Properties predicted by machine learning for real and hypothetical materials (not first-principles results).

At the ML-r2SCAN+rVV10 level, the HfGeO4(112)–Rh(111) interface (remark: this method failed a lab check) shows a work of separation of 1.88 J/m².
At the ML-r2SCAN+rVV10 level, Os(0001) on Li2SiO3(100) (lithium metasilicate structure) (remark: this method failed a lab check) shows a work of separation of 0.57 J/m².
According to ML-r2SCAN+rVV10, the HfC(110)–TiN(001) interface (remark: this method failed a lab check) has a work of separation of 2.92 J/m².
According to ML-r2SCAN+rVV10, the C-ended MoC(0001)–Al3Sc(111) interface (remark: this method failed a lab check) has a work of separation of 5.42 J/m².
According to ML-r2SCAN+rVV10, the HfC(001)–Pt3Sn(111) interface (remark: this method failed a lab check) has a work of separation of 2.66 J/m².
At the ML-r2SCAN+rVV10 level, the N-ended Ta2N(11−21)–In(101) interface (remark: this method failed a lab check) shows a work of separation of 1.29 J/m².
At the ML-r2SCAN+rVV10 level, the RhSi(001)–Ni(111) interface (remark: this method failed a lab check) shows a work of separation of 3.77 J/m².
According to ML-r2SCAN+rVV10, the Al-ended Ti2AlN(0001)–Rh(111) interface (remark: this method failed a lab check) has a work of separation of 5.07 J/m².
According to ML-r2SCAN+rVV10, Al3Sc(111) on Mo2N(101) (anti-anatase structure) (remark: this method failed a lab check) has a work of separation of 3.28 J/m².
At the ML-r2SCAN+rVV10 level, the MoSi2(101)–Ir(001) interface (remark: this method failed a lab check) shows a work of separation of 5.22 J/m².
At the ML-r2SCAN+rVV10 level, the Si2N2O(010)–Ni(001) interface (remark: this method failed a lab check) shows a work of separation of 2.62 J/m².
According to ML-r2SCAN+rVV10, the BeAl2O4(100)–Sb(0001) interface (remark: this method failed a lab check) has a work of separation of 0.54 J/m².
At the ML-r2SCAN+rVV10 level, the Pt2Si(101)–CoAl(110) interface (remark: this method failed a lab check) shows a work of separation of 3.14 J/m².
According to ML-r2SCAN+rVV10, the N-ended Ta2N(11−21)–Zr(0001) interface (remark: this method failed a lab check) has a work of separation of 4.12 J/m².
According to ML-r2SCAN+rVV10, the OsB2(110)–Co(0001) interface (remark: this method failed a lab check) has a work of separation of 4.24 J/m².
According to ML-r2SCAN+rVV10, the BaSO4(100)–Nb(110) interface (remark: this method failed a lab check) has a work of separation of 0.79 J/m².